Estimates, from a fitted model

For each compound: ML-estimated highest phonon frequency [cm⁻¹]; ML-estimated total thermal conductivity [W/(m K)]; ML-estimated modulus of elasticity [GPa]; ML-estimated shear modulus [GPa]; ML-estimated volume per atom [Å³]
zinc tantalum telluride Zn2Ta2Te7 218, 1.06, 43.5, 17.0, 28.2
zinc copper oxide Zn0.85Cu0.15O 612, 10.0, 108, 39.2, 11.74
Tl3Sn2I11 158, 0.364, 18.0, 7.0, 40.2
PdSe1.55Te0.45 239, 2.40, 56, 21.0, 21.2
O5SbV 993, 6.8, 100, 39.9, 13.83
strontium indium nickel oxide SrIn2NiO6 (P21/c, monoclinic) 651, 2.97, 158, 61, 12.17
RbHSe 2240, 1.49, 17.0, 6.6, 27.7
mercury cadmium selenide Hg0.09Cd0.91Se 199, 2.38, 42.9, 15.7, 28.1
strontium zinc nickel fluoride SrZnNiF6 507, 2.19, 77, 29.9, 13.47
Tl2Tb2Se9P2 433, 0.68, 35.8, 14.1, 27.2
LiCuRh2 365, 64, 165, 63, 12.69
FeLi3B2O6 (P-1, triclinic) 1283, 4.30, 112, 44.0, 9.47
ytterbium cobalt germanide Yb2Co3Ge5 305, 8.3, 145, 56, 16.06
Ge2H2O3 2121, 2.15, 31.9, 13.3, 13.27
Sr2Mn0.0705Fe0.3995Ni0.5Te0.94O6 759, 2.65, 146, 57, 12.51
CaIr0.57Rh0.43O3 675, 3.21, 171, 64, 11.27